# A fitted model's guesses for real and hypothetical materials

We ran ML-r2SCAN on a single sulfur impurity atom in Ru (ruthenium metal) in P6_3/mmc, no. 194 and found that its heat of solution from its element is 1.65 eV.
We ran ML-r2SCAN+rVV10 with HSE06 band edges on Mg(0001)/RuS2(100) (remark: this method failed a lab check) and found that its electron barrier is 0.14 eV.
We ran ML-r2SCAN on a (101) slab of Ta2SnTeO10 in P1, no. 1 and found that its surface energy is 1.17 J/m².
We ran ML-r2SCAN+rVV10 on amorphous 54.2TiO2–13Al2O3–26WO3–6.8HfO2 (mol%) (remark: a learned potential made the glass) and found that its density is 4.88 g/cm³.
We ran ML-r2SCAN on a (20-21) slab of Ru3HfGe2 in P6/mmm, no. 191 and found that its work function is 4.59 eV.
When interstitial H in Rb3Na5LiAs3 in P4cc (in the growth that favours it most) is calculated with ML-r2SCAN+rVV10 with HSE06 band edges (remark: further charges may be stable), the formation energy with Fermi level in mid gap is 0.83 eV.
When Cu5BeMnYS7 in P2_1, no. 4 is calculated with ML-r2SCAN, the hole mass is 2.15 m_e.
We ran ML-r2SCAN on CuSmC2 in Amm2, no. 38 and found that its resistivity at 300 K is 49 μΩ cm.
When the interface between TaNi2 and BeTe(110) is calculated with ML-r2SCAN, the interface energy is 1.27 J/m².
We ran ML-r2SCAN and r2SCAN+rVV10 on Pr2Si2S7 in P-1 and found that its static dielectric constant is 13.0.
When Mo3LiCsO10 in P1, no. 1 is calculated with ML-r2SCANh, the static dielectric constant is 11.5.
When InHf6Sb in Pm-3, no. 200 is calculated with ML-HSE06, the predicted band gap is 0.00 eV.